Estimates for ideal, clean interfaces

surrogate r2SCAN+rVV10 run on niobium ditelluride (20-1) [C2/m] on a zinc sulfide (10-10) [P63mc] substrate (remark: this method failed a lab check: work of separation) finished: W_sep = 0.4 J/m2
surrogate r2SCAN+rVV10 run on lanthanum (111)/fluorite-structured calcium fluoride (111) interface (remark: this method failed a lab check: a work of adhesion's change between two substrates) finished: W_sep = 0.6 J/m2
surrogate r2SCAN+rVV10 run on TbZn (100) [Pm-3m] on a xenon (100) [Fm-3m] substrate (remark: this method failed a lab check: work of separation) finished: W_sep = 0.4 J/m2
surrogate r2SCAN+rVV10 run on TmIn3 (111) [Pm-3m] on a tantalum diboride (10-12) [P6/mmm] substrate finished: W_sep = 2.8 J/m2
surrogate r2SCAN+rVV10 run on ThRh3 (110) [Pm-3m] on a manganese antimonide (10-10) [P63/mmc] substrate finished: W_sep = 3.5 J/m2
surrogate r2SCAN+rVV10 run on tantalum (110)/rutile-structured zinc fluoride (100) interface (remark: this method has passed no lab check, and failed one on pairs that react) finished: W_sep = 2.3 J/m2
surrogate r2SCAN+rVV10 run on P-6m2 NbN(10-10) on Fm-3m NaF(100) (remark: this method failed a lab check: work of separation) finished: W_sep = 0.3 J/m2
surrogate r2SCAN+rVV10 run on Pnna BiTaO4(010) on Pm-3m BaSnO3(110) finished: W_sep = 0.9 J/m2
surrogate r2SCAN+rVV10 run on copper (001)/La-terminated X1 oxyorthosilicate-structured lanthanum oxyorthosilicate (010) interface (remark: this method failed a lab check: a work of adhesion's change between two substrates) finished: W_sep = 1 J/m2
surrogate r2SCAN+rVV10 run on hafnium digermanide (010) [Cmcm] on a LiPd (10-10) [P-6m2] substrate finished: W_sep = 2.9 J/m2
surrogate r2SCAN+rVV10 run on silver (110) [Fm-3m] on a cobalt(II,III) oxide (110) [Fd-3m] substrate (remark: this method failed a lab check: work of separation) finished: W_sep = 1.7 J/m2
surrogate r2SCAN+rVV10 run on rhodium monotelluride (10-10) [P63/mmc] on an yttrium antimonide (100) [Fm-3m] substrate finished: W_sep = 0.5 J/m2
surrogate r2SCAN+rVV10 run on zirconium disilicide (001) [Cmcm] on a Nb3Te (100) [Pm-3n] substrate finished: W_sep = 3.4 J/m2
surrogate r2SCAN+rVV10 run on P63/mmc Be(0001) on Pnma Ir2Si(001) finished: W_sep = 3.7 J/m2
surrogate r2SCAN+rVV10 run on Cmcm ScGe(111) on I41/amd Mo2N(001) finished: W_sep = 2.7 J/m2
surrogate r2SCAN+rVV10 run on lithium (100) [Im-3m] on an aluminum fluoride (10-14) [R-3c] substrate (remark: this method failed a lab check: work of separation) finished: W_sep = 1.2 J/m2
surrogate r2SCAN+rVV10 run on dihafnium silicide (001) [I4/mcm] on an iridium (110) [Fm-3m] substrate finished: W_sep = 6 J/m2
surrogate r2SCAN+rVV10 run on Fm-3m Pt(100) on P6/mmm NbB2(0001) finished: W_sep = 6.8 J/m2
surrogate r2SCAN+rVV10 run on niobium tetratelluride (111) [P4/mcc] on a lutetium (0001) [P63/mmc] substrate finished: W_sep = 2.6 J/m2
surrogate r2SCAN+rVV10 run on ThNi2 (10-11) [P6/mmm] on a cadmium chloride (0001) [R-3m] substrate (remark: this method failed a lab check: work of separation) finished: W_sep = 0.5 J/m2
surrogate r2SCAN+rVV10 run on tungsten disilicide (001) [I4/mmm] on a potassium magnesium fluoride (100) [Pm-3m] substrate (remark: this method failed a lab check: work of separation) finished: W_sep = 0.5 J/m2
surrogate r2SCAN+rVV10 run on Fm-3m Ir(100) on I4/mcm Mo5Si3(100) finished: W_sep = 5.7 J/m2
surrogate r2SCAN+rVV10 run on magnesium silicon arsenide (101) [I-42d] on a strontium disulfide (001) [I4/mcm] substrate finished: W_sep = 1 J/m2
surrogate r2SCAN+rVV10 run on trinickel silicide (110) [Pm-3m] on a Hf2Ge (211) [I4/mcm] substrate finished: W_sep = 4.4 J/m2